Machine-learning estimates, not calculations

| Compound | Theory | Remark | Work of separation W<sub>sep</sub> [J/m^2] |
|---|---|---|---|
| Nb<sub>3</sub>Al<sub>2</sub>C (110) [P4<sub>1</sub>32] grown on ScAlN<sub>2</sub> (110) [Pmc2<sub>1</sub>] [wurtzite (10-10)] | ML-r2SCAN+rVV10 | this method failed a lab check: work of separation | 2.72 |
| Fm-3m Au(111) on P63/mmc Pt2B(10-10) | ML-r2SCAN+rVV10 | - | 2.51 |
| Pt(001) on ThO2(111) (fluorite structure) | ML-r2SCAN+rVV10 | this method failed a lab check: a work of adhesion's change between two substrates | 1.49 |
| ErMg (100) [Pm-3m] grown on MgAu (110) [Pm-3m] | ML-r2SCAN+rVV10 | - | 2.2 |
| AgMg (110)–Ta<sub>2</sub>C (0001) interface | ML-r2SCAN+rVV10 | this method has passed no lab check, and failed one on pairs that react | 3.26 |
| LaCuO<sub>3</sub> (01-12) [R-3c] grown on WSe<sub>2</sub> (0001) [P6<sub>3</sub>/mmc] | ML-r2SCAN+rVV10 | this method failed a lab check: work of separation | 0.6 |
| BaF<sub>2</sub> (110) [Fm-3m] grown on ScPtSb (110) [F-43m] | ML-r2SCAN+rVV10 | - | 1.1 |
| La<sub>2</sub>O<sub>2</sub>S (01-11) [P-3m1] grown on RbF (100) [Fm-3m] | ML-r2SCAN+rVV10 | - | 0.51 |